Neither calculated nor measured, every value below is a machine-learned model's estimate of what the named method would find. Some random noise has been added.

Based on ML-r2SCAN, the interface segregation energy for one Te atom in place of a host Si atom at the Sc (hcp)/SiGe(110) interface (remark: an idealized interface) is estimated at about -3.3 eV.
What does ML-r2SCAN give for the separation energy per unit area (after relaxation, impurity kept on the side that minimizes the energy) of the Ag(001)/quartz-type SiO2(0001) interface with S at an areal density of 8.8 nm^-2 (remark: not checked against measurements)? about 0.2 J/m^2.
Evaluating the association energy (neutral defects, isolated defects minus complex) for a complex of Si-site vanadium and the Cr interstitial in zinc-blende silicon carbide with ML-HSE06 gives 1.6 eV.
With ML-HSE06, the pair binding energy (neutral defects, energy released on pairing) for a nearest-neighbor Co_Ca–N_F pair in fluorite CaF2 is 6.7 eV.
Property: relaxed separation work (lower of the values for leaving the impurity on the film or on the substrate); system: CuAu(101) deposited over 7.5e14 F atoms per square centimetre on Nb2C(01-11) (remark: this method has passed no lab check, and failed one on pairs that react); ML-r2SCAN+rVV10 value: 0.54 J/m^2.
Density functional theory with ML-HSE06 puts the E_b (neutral pair from neutral constituents, positive = bound) for a defect pair of an interstitial C atom and an interstitial Mo atom in diamond cubic elemental silicon at about 1.27 eV.
Going by ML-HSE06, the interstitial detachment energy (cost of moving the added interstitial far from the cluster, all species neutral) for a vacancy with two Si on neighbouring lattice sites in diamond-cubic germanium with an extra O atom between lattice sites attached should be 3.44 eV.
Applied to an interface between ReSi and Si(111) containing substitutional Sn (remark: an idealized interface), ML-r2SCAN gives the segregation energy as -0.68 eV.
In the ML-r2SCAN+rVV10 description of N-terminated Ta2N(-12-11) coated with TiN(001), with 1.2e15 O atoms per square centimetre at the boundary (remark: this method has passed no lab check, and failed one on pairs that react), the work of separation (relaxed separated slabs minus the joined interface, per unit area, with the impurity on its preferred side) is 2.0 J/m^2.
The ML-r2SCAN number for the segregation energy (minimum dopant energy over interface sites minus its energy within the semiconductor) of a single Zn interstitial sitting between the a-HfO2 film and the Si3Ge(001) surface (remark: an idealized interface; a learned potential made the glass) is -2.2 eV.
Within the ML-r2SCAN+rVV10 approximation, the work of separation (relaxed separated slabs minus the joined interface, per unit area, with the impurity on its preferred side) for CuAu(101) in contact with ZnF2(110) across an interface containing Cl at a coverage of 0.20 ML (remark: this method failed a lab check: a work of adhesion's change between two substrates) takes the value 0.64 J/m^2.
ML-r2SCAN | interstitial S at the buried interface of CoSi2-covered Ge(110) (remark: an idealized interface) | best-site segregation energy (interface minus semiconductor interior) | about -1.3 eV
The table lists the ML-r2SCAN+rVV10 film-substrate work of separation (including relaxation, with the impurity remaining on the surface where it is more stable) for the Cr(110)/TiN(110) stack with C impurities at 5.3e14 cm⁻² between the layers (remark: this method has passed no lab check, and failed one on pairs that react) as 2.8 J/m^2.
The table lists the ML-r2SCAN segregation energy for a single O interstitial located at the Si(001)/W boundary (remark: an idealized interface) as -0.1 eV.
